Estimates from a network trained on simulations for known or invented materials:

Formula & Space group & Method & E$_{onset}$ (direct absorption, α = 1/μm) [eV] \\
\hline
Zn7Ni8FeO16 & R-3m & ML-r2SCAN+U shifted to the HSE06 gap & 3.73 \\